Output of a DFT surrogate

Calculations on the In₀.₁₈₇₅Ga₀.₈₁₂₅As₀.₆₂₅Sb₀.₃₇₅/InSb₀.₂₅As₀.₇₅ interface (substrate: GaSb(001)) with ML-HSE06 + SOC (remark: this method failed a lab check) yield a hole barrier from the first layer into the second of 0.15 eV.

With ML-r2SCAN+rVV10, we obtain for tetragonal CuAlSe₂ (110) grown on orthorhombic GaO₂H (100) (remark: this method failed a lab check) a work of separation of 0.63 J/m².

With ML-r2SCAN with HSE06 band edges, we obtain for Mg replacing Ga in Ga₅As₃S₃ (Pmm2) (growth conditions giving the lowest defect formation energy) (remark: further charges may be stable) a formation energy with Fermi level in mid gap of 0.84 eV.

Calculations on the Y-Mg-Al compound YMgAl (Imma) with ML-r2SCAN yield a predicted band gap of 0.00 eV.

With ML-r2SCAN, we obtain for SrFe₂O₄ (strontium iron oxide) (Cmcm) (300 K) an isotopically pure lattice thermal conductivity of 4.2 W/(m K).

Calculations on cubic SrF₂ (110) with a tetragonal Si₃Ge (112) [diamond structure (110)] overlayer with ML-r2SCAN+rVV10 with HSE06 band edges yield a valence offset (film less substrate) of 6.26 eV.

Calculations on Eu₂GeO₇Zr (P2₁/c) with ML-r2SCAN yield a predicted band gap of 0.37 eV.

With ML-r2SCAN, we obtain for the (112̄1) surface plane of V-Ir-Ga compound V₃Ir₂Ga₃ (P6̄2m) a surface energy of 1.92 J/m².

Calculations on Ag (111) deposited on GeO₂ (100) (rutile structure) with ML-r2SCAN+rVV10 (remark: this method failed a lab check) yield a work of separation of 0.59 J/m².

With ML-r2SCAN, we obtain for the (100) surface plane of Sc₇In₂PtO₅ (scandium indium platinum oxide) (I4₁md) a work function of 3.15 eV.

Calculations on amorphous SiO2/HfO2 with an oxide layer of 50% Dy and 50% Li with ML-r2SCAN (remark: a learned potential made the glass; this method failed a lab check; the HfO2 is largely crystalline) yield a threshold shift of -0.677 V.

Calculations on Ni (111) deposited on HfGeO₄ (001) (scheelite type) with ML-r2SCAN+rVV10 with HSE06 band edges yield an electron barrier of 2.09 eV.

Calculations on monoclinic TiS₃ (001) grown on hexagonal TiB₂ (101̄2) with ML-r2SCAN+rVV10 (remark: this method failed a lab check) yield a work of separation of 2.86 J/m².

With ML-PBEsol, we obtain for the Y-Pd-Al compound YPd₄Al₈ (I4/mmm) a phonon-limited resistivity at 300 K of 13.7 μΩ cm.

With ML-r2SCAN, we obtain for the Cs-Mn-Pb compound Cs₃MnPb₄ (Cmcm) an electron effective mass of 0.66 electron masses.

Calculations on melt-quenched amorphous Hf₁₂.₄Y₁₂Al₁₀.₅Sc₂.₆O₆₂.₅ with ML-r2SCAN (remark: a learned potential made the glass) yield a static dielectric constant of 16.5.

With ML-HSE06 + SOC, we obtain for the In₀.₄₃₇₅Ga₀.₅₆₂₅As₀.₉₃₇₅Sb₀.₀₆₂₅/Al₀.₇₅In₀.₂₅As interface (substrate: InP(001)) (remark: this method failed a lab check) a hole barrier from the first layer into the second of 0.41 eV.

Calculations on melt-quenched amorphous Si₃₅.₉₉Al₀.₇₃O₄₃.₆₆N₁₉.₆₂ with ML-r2SCAN (remark: a learned potential made the glass) yield a predicted gap with tail states of 3.76 eV.

With ML-r2SCAN, we obtain for Sr3Zn3Ag2Pd9Au11 (Cmmm) a plasma frequency of 4.24 eV.

With ML-r2SCAN+U+rVV10, we obtain for the (010) surface plane of Y₂NaO₂Br₇ (C2/c) (from the bulk band edges) an ionization energy of 7.23 eV.

Calculations on Cu₃NbO₄ (copper niobium oxide) (P1) (300 K) with ML-r2SCAN yield an isotopically pure lattice thermal conductivity of 1.53 W/(m K).

With ML-r2SCAN, we obtain for Sc3Ir2Sn3 (P-62m) a predicted band gap of 0.00 eV.

Calculations on C replacing P in GaAl₃P₄ (gallium aluminum phosphide) (P4̄3m) (growth conditions giving the lowest defect formation energy) with ML-r2SCAN with HSE06 band edges (remark: further charges may be stable) yield a formation energy with Fermi level in mid gap of 1.26 eV.

With ML-HSE06 + SOC, we obtain for the Zn₀.₆₂₅Cd₀.₃₇₅S₀.₆₂₅Se₀.₃₇₅/Zn₀.₆₈₇₅Hg₀.₃₁₂₅S interface (substrate: GaAs(001)) (remark: this method failed a lab check) an electron barrier from the first layer into the second of -0.33 eV.